Estimates from a network trained on simulations for materials that may not exist (not first-principles results)

ML-r2SCAN run on Ta in the Rh matrix (T = 400 K) finished: ΔG_seg (bulk → GB) = -0.2 eV
ML-r2SCAN run on Cs₄N₃SeS₂ (space group P1̄, no. 2) finished: ε∞ (r2SCAN) = 3.4